Predictions of a model fitted to DFT (not calculations).

Q: What does ML-r²SCAN+rVV10 give for monoclinic NaInZrTeSe6 (C2)?
A: The bulk modulus is 28.5 GPa.

Q: What does ML-r²SCAN+rVV10 give for ZnBr2 (I41/acd)?
A: The estimated band gap is 3.87 eV.

Q: What does ML-r2SCAN give for Ni2In3 on a ZnTe(001) substrate?
A: The interface energy is 0.78 J/m².

Q: What does ML-r²SCAN+rVV10 with HSE06 band edges give for substitutional O on the Sb site in trigonal Mg3Sb2 (remark: further charges may be stable)?
A: The transition level above valence band (+1/0) is 0.57 eV.

Q: What does ML-r²SCAN+rVV10 give for Ir(001) bonded to WSi2(101) (remark: this method failed a lab check)?
A: The work of separation is 5.15 J/m².

Q: What does ML-r2SCAN give for orthorhombic HfTiN (Pmmn)?
A: The plasma frequency is 3.91 eV.

Task: estimate the ML-r²SCAN+U+rVV10 result for tetragonal V(PO4)F (P41).
Answer: formation energy -2.54 eV/atom

Task: estimate the ML-r²SCAN+rVV10 result for orthorhombic ZrGe2(001) grown on orthorhombic Ag3AsS4(010) (remark: this method failed a lab check).
Answer: work of separation 1.24 J/m²

Task: estimate the ML-r2SCAN result for Sc3Fe deposited on a-ZrO2 (remark: a learned potential made the glass).
Answer: unrelaxed work of separation 4.45 J/m²

Task: estimate the ML-r²SCAN with HSE06 band edges result for substitutional Hg on the N site in tetragonal Be2BPN4 (I-4) (in the growth that favours it most) (remark: further charges may be stable).
Answer: formation energy with Fermi level in mid gap 8.23 eV

Q: What does ML-r2SCAN give for the (11-23) surface of YZrRe3Nb (P-6m2)?
A: The surface energy is 2.62 J/m2.

Task: estimate the ML-r2SCAN result for orthorhombic AgNi2In2 (Pmmn).
Answer: plasma frequency 5.70 eV

Task: estimate the ML-r²SCAN+rVV10 result for amorphous lanthanum niobium aluminum oxide (La0.54Nb0.26Al0.2O1.76) (remark: a learned potential made the glass).
Answer: formation energy -3.46 eV/atom

Q: What does ML-r2SCAN give for a (321) slab of tetragonal La5Pd2Ge (I4/mcm)?
A: The surface energy is 0.86 J/m2.

Q: What does ML-r²SCAN+rVV10 give for the (1-11) surface of MgCdGa3S6 (P1) (from the bulk band edges)?
A: The ionization energy is 6.12 eV.

Task: estimate the ML-r2SCAN result for a neutral Co vacancy in Y6Sc3Al4Fe2Co3 (P21/c) (Co-rich).
Answer: formation energy 0.66 eV